# ML estimates for materials that may not exist (not first-principles results)

[ML-r²SCAN] La3Mn3O11 (No. 160): vibrational Helmholtz free energy at 100 K = 62.1 meV/atom
[ML-r2SCAN+rVV10 with HSE06 band edges] Cu2SnS3 (010) [Cc] on PrOI (001) [P4/nmm] (remark: 4f levels left out): conduction band step from PrOI to Cu2SnS3 = -2.47 eV
[ML-r2SCAN+U] Ag12Mo2O15W (No. 39), 300 K: heat-carrier mean free path (median) = 4.8 nm
[ML-r²SCAN] Ag2AlSr2 (No. 12): minimum plasma energy ħω_p = 2.18 eV